Crystal; Method; Remark; ΔEc (barrier for electrons) [eV]
a-Ta0.6Si0.4O1.4N0.6 on a GaN substrate; ML-r²SCAN with hybrid band edges; "a learned potential made the glass; this method failed a lab check"; 1.2
amorphous Y0.6Hf0.4O1.7 on monolayer MoTe2; ML-r²SCAN with hybrid band edges; "a learned potential made the glass; this method failed a lab check"; 2.6
a-Sm2Zr2O7 on a GaAs substrate; ML-r²SCAN with hybrid band edges, after melting in r²SCAN; "this method failed a lab check; 4f levels left out"; 1.8
a-Y0.8Mg0.2O1.4 on a single-layer WS2 substrate; ML-r²SCAN with hybrid band edges; "a learned potential made the glass; this method failed a lab check"; 3.1
amorphous Y0.6B0.4O1.5 on InGaAs2; ML-r²SCAN with hybrid band edges; "a learned potential made the glass; this method failed a lab check"; 3.3
amorphous Sr0.5Ti0.5O0.91N0.39 on GaN; ML-r²SCAN with hybrid band edges; "a learned potential made the glass; this method failed a lab check"; 1.3
a-In0.6Hf0.4O1.7 on a single-layer WS2 substrate; ML-r²SCAN with hybrid band edges; "a learned potential made the glass; this method failed a lab check"; -0.2
a-GeO1.45N0.36 on a GaN substrate; ML-r²SCAN with hybrid band edges; "a learned potential made the glass; this method failed a lab check"; 0.7
a-Lu0.6Ga0.4O1.09N0.27 on a GaAs substrate; ML-r²SCAN with hybrid band edges; "a learned potential made the glass; this method failed a lab check"; 1.1
a-Ti0.8Lu0.2O1.9 on a GaN substrate; ML-r²SCAN with hybrid band edges; "a learned potential made the glass; this method failed a lab check"; 0.7
a-Hf0.9Ga0.1O1.95 on a single-layer MoTe2 substrate; ML-r²SCAN with hybrid band edges; "a learned potential made the glass; this method failed a lab check"; 1.6
amorphous Hf0.9Y0.1O2.01N0.22 on monolayer WSe2; ML-r²SCAN with hybrid band edges; "a learned potential made the glass; this method failed a lab check"; 1.5